Values estimated by a neural network:

compound; functional; remark; result
AgNbO3/BaSn0.25Ge0.75O3 on SrSnO3(001); an ML model of a dielectric-dependent hybrid + SOC; this method failed a lab check; barrier height for holes going from AgNbO3 to BaSn0.25Ge0.75O3 0.60 eV
junction between Sr0.5Pb0.5Zr0.25Ti0.75O3 and KNb0.25Ta0.75O3 grown on La0.5Y0.5ScO3(001); an ML model of a dielectric-dependent hybrid + SOC; this method failed a lab check; barrier height for holes going from Sr0.5Pb0.5Zr0.25Ti0.75O3 to KTa0.75Nb0.25O3 0.88 eV
junction between strontium hafnate and SrSn0.5Zr0.5O3 grown on SrZrO3(001); an ML model of a dielectric-dependent hybrid + SOC; this method failed a lab check; barrier height for holes going from SrHfO3 to SrZr0.5Sn0.5O3 0.15 eV
junction between potassium niobate and LaSc0.75Ga0.25O3 grown on K0.5Ag0.5TaO3(001); an ML model of a dielectric-dependent hybrid + SOC; this method failed a lab check; barrier height for holes going from KNbO3 to LaGa0.25Sc0.75O3 0.05 eV
junction between SrGe0.25Ti0.75O3 and KNb0.75Ta0.25O3 grown on GdScO3(001); an ML model of a dielectric-dependent hybrid + SOC; this method failed a lab check; barrier height for holes going from SrTi0.75Ge0.25O3 to KTa0.25Nb0.75O3 0.20 eV
junction between β-Ga0.75Al1.25O3 and β-Al1.25In0.25Ga0.5O3 grown on β-AlGaO3(010); an ML model of a dielectric-dependent hybrid + SOC; this method failed a lab check; barrier height for holes going from β-Al1.25Ga0.75O3 to β-Al1.25In0.25Ga0.5O3 0.06 eV
junction between KSb0.25Ta0.75O3 and Pb0.5Ba0.5SnO3 grown on CaZrO3(001); an ML model of a dielectric-dependent hybrid + SOC; this method failed a lab check; barrier height for holes going from KTa0.75Sb0.25O3 to Ba0.5Pb0.5SnO3 -0.40 eV
junction between β-Ga0.75Al1.25O3 and β-Ga2O3 grown on β-Ga2O3(−201); an ML model of a dielectric-dependent hybrid + SOC; this method failed a lab check; barrier height for holes going from β-Al1.25Ga0.75O3 to β-Ga2O3 -0.26 eV
junction between SrTi0.75Hf0.25O3 and Pb0.5Ba0.5TiO3 grown on SrTiO3(001); an ML model of a dielectric-dependent hybrid + SOC; this method failed a lab check; barrier height for holes going from SrHf0.25Ti0.75O3 to Ba0.5Pb0.5TiO3 -1.08 eV
junction between SrSn0.5Zr0.5O3 and lead titanate grown on PbZr0.25Sn0.75O3(001); an ML model of a dielectric-dependent hybrid + SOC; this method failed a lab check; barrier height for holes going from SrZr0.5Sn0.5O3 to PbTiO3 -1.67 eV
K0.5Ag0.5NbO3/PbHfO3 on PrScO3(001); an ML model of a dielectric-dependent hybrid + SOC; this method failed a lab check; barrier height for holes going from K0.5Ag0.5NbO3 to PbHfO3 -0.45 eV
junction between strontium stannate and potassium tantalate grown on BaSn0.5Ge0.5O3(001); an ML model of a dielectric-dependent hybrid + SOC; this method failed a lab check; barrier height for holes going from SrSnO3 to KTaO3 -0.48 eV
junction between Pb0.5Ca0.5HfO3 and Sr0.5Ba0.5GeO3 grown on Ba0.5Ca0.5ZrO3(001); an ML model of a dielectric-dependent hybrid + SOC; this method failed a lab check; barrier height for holes going from Ca0.5Pb0.5HfO3 to Ba0.5Sr0.5GeO3 0.63 eV
junction between lanthanum scandate and potassium tantalate grown on LaIn0.5Lu0.5O3(001); an ML model of a dielectric-dependent hybrid + SOC; this method failed a lab check; barrier height for holes going from LaScO3 to KTaO3 -0.15 eV
junction between BaGe0.25Ti0.75O3 and lead titanate grown on NaTa0.75Sb0.25O3(001); an ML model of a dielectric-dependent hybrid + SOC; this method failed a lab check; barrier height for holes going from BaTi0.75Ge0.25O3 to PbTiO3 -1.13 eV
junction between β-Al0.5In0.25Ga1.25O3 and β-AlGa0.5In0.5O3 grown on β-AlGaO3(−201); an ML model of a dielectric-dependent hybrid + SOC; this method failed a lab check; barrier height for holes going from β-Al0.5In0.25Ga1.25O3 to β-AlIn0.5Ga0.5O3 -0.09 eV